Formula; Space group; Theory; 450 nm reflectance [%]
orthorhombic CaGe₆Mg₂Rh₄Zr₂; Pmc2₁, #26; ML-DFT (r2SCAN); 46
monoclinic BCLa₃O₃; P2₁/m, #11; ML-DFT (r2SCAN); 18
hexagonal Ir₂SrTa₉; P6/mmm, #191; ML-DFT (r2SCAN); 55
orthorhombic Au₅GaPd₆; Cmmm, #65; ML-DFT (r2SCAN); 54
HfWGa; Imma; ML-DFT (r2SCAN); 51
tetragonal InMn₃P₂Pd₂₂Sn₃; I4/mmm, #139; ML-DFT (r2SCAN); 56
hexagonal Ag₂Au₆Ni; P6/mmm, #191; ML-DFT (r2SCAN); 56
SrAu3Ge2; C2/m; ML-DFT (r2SCAN); 52
tetragonal GeP₅Sn₈; I4̄, #82; ML-r2SCAN+rVV10; 56
tetragonal Fe₈Ga₂Nb₅W₅; P4/mmm, #123; ML-DFT (r2SCAN); 54
orthorhombic Ag₃Mg₂Sr; Cmcm, #63; ML-DFT (r2SCAN); 73
Sc2Mg2InZr; P3m1; ML-DFT (r2SCAN); 50
orthorhombic Ca₂CuPdSn₄; Amm2, #38; ML-DFT (r2SCAN); 52
monoclinic Ir₂La₃Si₄; C2/m, #12; ML-DFT (r2SCAN); 43
MgRh6Bi2; P6/mmm; ML-DFT (r2SCAN); 59
orthorhombic CoGeHf₂; Amm2, #38; ML-DFT (r2SCAN); 46